Estimated by a model fitted to DFT

Task: estimate the ML-estimated HSE06 result for the nearest-neighbour configuration of Cu at a site normally held by Si and the O interstitial in 4H-SiC (remark: shallow levels aren't counted).
Answer: transition level above valence band (+1/0) 0.34 eV

Task: estimate the ML-estimated HSE06 result for Ca in place of one Zr atom next to a S_O substitution in m-ZrO2.
Answer: binding energy for all-neutral constituents 2.84 eV

Task: estimate the ML-predicted HSE06 result for the Be_Al-Li_Al complex in α-Al2O3 (remark: shallow levels aren't counted).
Answer: thermodynamic charge transition level (-2/-3) from the valence band 2.56 eV

Task: estimate the surrogate r2SCAN result for interstitial Re diffusion in HfO2 (P21/c) (monoclinic, charge +3).
Answer: migration energy 3.08 eV

Q: What does surrogate HSE06 give for a nearest-neighbor pair of a Cu_i interstitial and phosphorus replacing a silicon atom in α-quartz SiO2 (remark: shallow levels aren't counted)?
A: The +2/0 charge-state transition energy above the VBM is 3.85 eV.